Estimated by a model fitted to DFT

Formula & Space group & Case & Theory & Result \\
\hline
SiC & P63mc & interstitial titanium diffusion, 4H, charge +4 & ML-predicted r2SCAN & long-range migration barrier 2.36 eV \\
HfO2 & P21/c & interstitially diffusing Fe, q = +4, monoclinic & ML-predicted r2SCAN & migration barrier 3.07 eV \\
ZrO2 & P42/nmc & interstitial tin diffusion, tetragonal, charge +2 & ML-HSE06 & rate-limiting migration barrier 1.75 eV \\